Surrogate-model predictions

[ML-predicted r2SCAN+rVV10] indium monoselenide (0001) [P-6m2] on top of gallium germanium telluride (0001): work per unit area to separate the interface into two free surfaces = 0.3 J m-2
[ML-predicted r2SCAN+rVV10] lithium niobate (11-20) on top of BaMg2Bi2(0001): work per unit area to separate the interface into two free surfaces = 1 J m-2